Values estimated by a neural network.

CoNi6Ir (Fm-3m) / ML-r2SCAN / density of states at the Fermi level: 1.10 per eV per atom
La2TiNi9 (P4/mmm) / ML-r2SCAN / imaginary part of the dielectric constant due to interband transitions at 0.75 eV: 25.5
MnCoZnGe2 (Pmma) / ML-r2SCAN / min(E_non-FM) − EFM: -27 meV per magnetic atom
MgGaHgMo4Se10 (P21) / ML-r²SCAN+rVV10 / mass-specific isochoric heat capacity at 298 K: 0.267 J/(g K)